compound; space group; method; electron effective mass [electron masses]
C₁₁H₉FN₂O₂; P1̄; ML-r²SCAN+rVV10; 7
CaHf2TeO8; Cmmm; ML-DFT (r2SCAN); 0.6
YMnFeO4; P4122; ML-DFT (r2SCAN); 6
NaLuO2; Ama2; ML-DFT (r2SCAN); 0.4
DMACuCl3; P1̄; ML-r²SCAN+rVV10; 15
TiVO4; P-1; ML-r²SCAN+U+rVV10; 4
CaCu₂Si₂Se₂S₃; P2/m; ML-DFT (r2SCAN); 0.5
Cs₂ZnH₄; Pnma; ML-DFT (r2SCAN); 0.8
Ca3Ce2O5Cl2; I4/mmm; ML-r²SCAN+U; 0.9
PdSe₈Cl₂; Pbca; ML-r²SCAN+rVV10; 1.4
Rb₂GeMnH₆; P3̄m1; ML-DFT (r2SCAN); 1.1
Sn₃Cd₂S₈; P3̄m1; ML-DFT (r2SCAN); 0.3